Crystal, Space group, System, Method, Remark, Result
rhombohedral Ca3Er3Zn8Pt4, R-3m, -, ML-DFT-r2SCAN, -, G 34 GPa
tetragonal DyOs2Ir2(103) surface, I4/mmm, -, ML-DFT-r2SCAN, -, work function Φ 4.4 eV
cubic Ru2ZrGe(311) surface, Fm-3m, -, ML-DFT-r2SCAN, -, E_surf 2.4 J m⁻²
hexagonal Be3Sc2Sn6O18, P6/mcc, -, ML-DFT-PBEsol, -, K0 172 GPa
tetragonal PbPd17O36(110) surface, I-4, -, ML-DFT-r2SCAN, -, E_surf 1.3 J m⁻²
hexagonal WTi2P2, P6_3/mmc, -, ML-DFT-HSE06, -, predicted bandgap energy 0.0 eV
Si–a-Hf0.6Zr0.4O2 interface, -, -, ML-r²SCAN with hybrid band edges, a learned potential made the glass; this method failed a lab check, conduction band discontinuity ΔEc (positive if higher in Hf0.6Zr0.4O2) 1.3 eV
1L HfS2/In(001) interface, -, -, ML-r²SCAN+rVV10, -, work of separation without relaxation 0.5 J m⁻²
triclinic C2H5KN3Te3AsS2(010) surface, P-1, from the bulk band edges, ML-r²SCAN+rVV10, -, ionisation energy 4.8 eV
tetragonal LaV2Si6Ge, I4/mmm, -, ML-DFT-r2SCAN, -, enthalpy of formation -0.3 eV atom⁻¹
orthorhombic Cu3HgZn2GaSiSe8, P222, -, ML-DFT-r2SCAN, -, "lattice contribution to the thermal conductivity at 300 K (directional average, single isotope per element, r2SCAN + BTE) 1.9 W/mK"
amorphous Si65Ni35 oxide, -, -, ML-r²SCAN with HSE06's shift, a learned potential made the glass; this method failed a lab check, predicted optical band gap (Tauc) 5.1 eV
tetragonal Au4Mn3, P4/mmm, -, ML-DFT-r2SCAN, -, G 33 GPa
orthorhombic Rb2Pd3Se4, Fddd, F_Se, ML-DFT-HSE06, further charges may be stable, (0/-) CTL above the VBM 1.3 eV
glassy lead hafnium titanium scandium oxide (Pb0.62Hf0.17Ti0.12Sc0.09O1.335), -, -, ML-r²SCAN+rVV10, a learned potential made the glass, formation energy per atom -2.3 eV atom⁻¹
Zr7C2, R-3m, -, ML-DFT-r2SCAN, -, predicted bandgap energy 0.0 eV
glassy hafnium yttrium zirconium oxide (Hf0.67Y0.18Zr0.15O1.91), -, -, ML-r²SCAN with HSE06's shift, a learned potential made the glass; this method failed a lab check, predicted optical band gap (Tauc) 5.4 eV
glassy Si28.2Sc11O37.1N23.7, -, -, ML-DFT-r2SCAN, a learned potential made the glass, predicted band gap Eg including band-tail states 3.1 eV
KTa0.5Nb0.5O3/NaSbO3 heterostructure grown on Ba0.5Pb0.5Ti0.25Ge0.75O3(001), -, -, an ML model of a dielectric-dependent hybrid + SOC, this method failed a lab check, conduction band discontinuity ΔEc (positive if higher in NaSbO3) -0.7 eV
rhombohedral WSi12Ni6, R-3, -, ML-DFT-r2SCAN, -, K0 166 GPa
InGaP2–a-ZrO2 interface, -, -, ML-r²SCAN with hybrid band edges, a learned potential made the glass; this method failed a lab check, conduction band discontinuity ΔEc (positive if higher in ZrO2) 1.4 eV
KTaO3/Ca0.5Pb0.5Zr0.5Hf0.5O3 on PrScO3(001), -, -, an ML model of a dielectric-dependent hybrid + SOC, this method failed a lab check, conduction band discontinuity ΔEc (positive if higher in Ca0.5Pb0.5Zr0.5Hf0.5O3) 1.8 eV
triclinic SrGeTe2W3Se7, P-1, -, ML-r²SCAN+rVV10, without LO-TO splitting, highest optical phonon frequency at Γ 289 cm-1
monoclinic Ag2CdP8, P2_1/c, C_P, ML-r²SCAN+rVV10 with HSE06 band edges, further charges may be stable, (0/-) CTL above the VBM 0.1 eV